Estimated by a model fitted to DFT

With ML-predicted HSE06, we obtain for a nearest-neighbor pair of interstitial Fe and a Si_Al substitution in α-Al2O3 a binding energy of the complex formed via Si_Al(+1) + Fe_i(0) → Si_Al–Fe_i(+1) of 0.32 eV.
With ML-estimated HSE06, we obtain for Ge on Si's site next to interstitial Ni in Si-I a binding energy of the complex formed via Ge_Si(0) + Ni_i(0) → Ge_Si–Ni_i(0) of -0.07 eV.
Calculations on the Se_As-Li_i pair in zinc-blende GaAs with estimated HSE06 yield a complex binding energy, Se_As(+1) + Li_i(+1) + 2 e⁻ → Se_As–Li_i(0) of -0.12 eV.
Calculations on Al occupying one Ga site with Ba on the Ga sublattice as its nearest neighbour in wurtzite GaN with surrogate HSE06 yield an equilibrium binding energy at the conduction band's bottom of 0.14 eV.
With estimated HSE06, we obtain for In on W's site next to Sb on W's site in bulk 2H-WSe2 a reaction energy gain for In_W(-1) + Sb_W(-1) → In_W–Sb_W(-2) of -0.44 eV.
Calculations on the nearest-neighbour pair of one Ni atom in place of a host Si atom and the Sn_Si substitutional defect in zinc-blende SiGe (an ordered alloy) with ML-predicted HSE06 yield an association energy for Ni_Si(-2) + Sn_Si(0) → Ni_Si–Sn_Si(-2) of -0.01 eV.
With estimated HSE06, we obtain for a single N atom replacing O in the first coordination shell of substitutional Ta on the In site in InGaZnO4 (P2/m) (an ordered alloy) a fixed-charge binding energy for N_O(-1) + Ta_In(+2) → N_O–Ta_In(+1) of 1.09 eV.
With estimated HSE06, we obtain for C on La's site next to In on La's site in rhombohedral LaAlO3 a binding energy for E_F pinned at mid-gap of 0.45 eV.
Calculations on a complex of substitutional Mo on the Zr site and Mo on the Zr sublattice at nearest-neighbour separation in monoclinic ZrO2 with ML-HSE06 yield a binding energy when E_F lies at mid-gap of -0.16 eV.
Calculations on Se occupying one O site paired with the Mg-on-In substitution at nearest-neighbour distance in bixbyite In2O3 with surrogate HSE06 yield a binding energy with pair and constituents neutral of 1.11 eV.
With ML-HSE06, we obtain for the Si_La-Na_i pair in hexagonal La2O3 a binding energy of the pair in charge state +2 of 0.4 eV.
With surrogate HSE06, we obtain for In on Sn's site next to interstitial Li in tetragonal rutile SnO2 a binding energy, neutral complex from neutral partners of 2.89 eV.
With ML-HSE06, we obtain for a complex of Fe occupying one Zn site and Al on the Zn sublattice at nearest-neighbour separation in wurtzite ZnO (P63mc) a binding energy (positive if they attract) (Al_Zn(+1) + Fe_Zn(0) → Al_Zn–Fe_Zn(+1)) of 0.04 eV.
Calculations on Ti at a Hf site next to substitutional W on the Hf sublattice in ferroelectric orthorhombic HfO2 with estimated HSE06 yield a binding energy of the complex formed via Ti_Hf(0) + W_Hf(0) → Ti_Hf–W_Hf(0) of 0.13 eV.
With estimated HSE06, we obtain for N at an interstitial site directly beside the V_Mo defect in bulk 2H-MoS2 a complex binding energy, v_Mo(-1) + N_i(+1) → v_Mo–N_i(0) of 2.07 eV.
With ML-HSE06, we obtain for the nearest-neighbour pair of one Al atom in place of a host Sc atom and a vacancy on the Sc sublattice in cubic Sc2O3 a binding energy when E_F lies at mid-gap of 0.38 eV.
With surrogate HSE06, we obtain for Sr at a site normally held by B with the Mg_B substitutional defect as its nearest neighbour in h-BN (P63/mmc) a binding energy in the neutral charge state of 2.22 eV.
Calculations on a single Y atom replacing Si and a single Ag atom replacing Hf on neighbouring sites in HfSiO4 (I41/amd) with ML-predicted HSE06 yield a binding energy in the neutral charge state of 1.36 eV.
Calculations on the B_Si-Cr_C complex in 4H-SiC (P63mc) with ML-HSE06 yield a binding energy (positive if they attract) (B_Si(-1) + Cr_C(0) → B_Si–Cr_C(-1)) of 1.2 eV.
With surrogate HSE06, we obtain for the C_O-O_i complex in monoclinic Ga2O3 a binding energy (attraction positive) for C_O(+2) + O_i(0) → C_O–O_i(+2) of 3.58 eV.
Calculations on the Mn-on-Hf substitution with K substituting for Zr as its nearest neighbour in HfZrO4 (Pc) (an ordered alloy) with ML-HSE06 yield a binding energy (positive if they attract) (K_Zr(-3) + Mn_Hf(-1) → K_Zr–Mn_Hf(-4)) of 0.06 eV.
With estimated HSE06, we obtain for Y substituting for Si beside As replacing an O atom in α-quartz SiO2 a binding energy of the complex formed via As_O(+1) + Y_Si(-1) → As_O–Y_Si(0) of 2.77 eV.
With ML-predicted HSE06, we obtain for the first-neighbour pair formed by a single Cr interstitial and an extra Cu atom between lattice sites in anatase TiO2 a binding energy of the +3 complex of 0.13 eV.
Calculations on the N_Ge-F_i pair in germanium with estimated HSE06 yield an energy released by the reaction N_Ge(-1) + F_i(-1) → N_Ge–F_i(-2) of 0.31 eV.
With estimated HSE06, we obtain for the As_N-Hf_Si complex in beta-Si3N4 a binding energy of the pair in charge state +2 of 0.81 eV.
Calculations on a nearest-neighbor pair of a V_Ge vacancy and molybdenum at a germanium site in α-quartz GeO2 (P3121) with ML-predicted HSE06 yield a binding energy (positive if they attract) (Fermi level at the conduction band's bottom) of 1.21 eV.
Calculations on Be on Ti's site next to a vacancy of Ti in antiferrodistortive SrTiO3 with estimated HSE06 yield an association energy for Be_Ti(0) + v_Ti(0) → Be_Ti–v_Ti(0) of 0.89 eV.
With ML-HSE06, we obtain for the nearest-neighbour configuration of a vacancy left by a missing Sn atom and substitutional Mo on the Sn site in litharge-type SnO an energy gain upon Mo_Sn(+2) + v_Sn(-2) → Mo_Sn–v_Sn(0) of 1.23 eV.
With estimated HSE06, we obtain for Nb in place of one Zn atom beside Ga on the Zn site in cubic ZnS an association energy for Ga_Zn(+1) + Nb_Zn(-1) → Ga_Zn–Nb_Zn(0) of 0.55 eV.